Calculated results with some random noise added

1. Nb (space group Im-3m), Ta migration by the vacancy mechanism, bcc, on Nb's site, paired with a vacancy of Nb: approximate r2SCAN E_mig for 3D diffusion 0.2 eV
2. cubic carbon (C) (space group Fd3̄m), nearest-neighbor Be_C–Va_C pair: approximate HSE06 donor level (0/+) above E_v 0.31 eV
3. 2H-tungsten(IV) selenide (space group P6₃/mmc), nearest-neighbor P_Se–Hᵢ pair: approximate HSE06 E_b (positive = bound) for P_Se′ + Hᵢ• ⇌ (P_Se-Hᵢ)× 1.34 eV
4. polar orthorhombic hafnium(IV) oxide (space group Pca2₁), nearest-neighbor La_Hf–Ta_Hf pair: approximate HSE06 (remark: some electrons of La_Hf–Ta_Hf(-5) may be the host's own; La_Hf–Ta_Hf(-5) may not be converged; some electrons of Ta_Hf(-4) may be the host's own) E_b (positive = bound) for La_Hf′ + Ta_Hf′′′′ ⇌ (La_Hf-Ta_Hf)′′′′′ -0.32 eV
5. alpha-Al2O3 (space group R-3c), Ga on Al's site next to Si on Al's site: approximate HSE06 (remark: some electrons of Ga_Al–Si_Al(-3) may be the host's own) transition level (3−/−) above E_v 7.46 eV
6. diamond cubic elemental silicon, nearest-neighbor B_Si–Liᵢ pair: approximate HSE06 E_b (positive = bound) for E_F at midgap 0.38 eV
7. monoclinic ordered Hf₀.₅Zr₀.₅O₂ (space group Pc), nearest-neighbor F_O–Ta_Hf pair, ordered alloy: approximate HSE06 E_b (positive = bound) for F_O• + Ta_Hf× ⇌ (F_O-Ta_Hf)• 0.09 eV
8. diamond-cubic germanium, interstitial sodium (Naᵢ) diffusion, charge state +1: approximate HSE06 E_mig for 3D diffusion 1.06 eV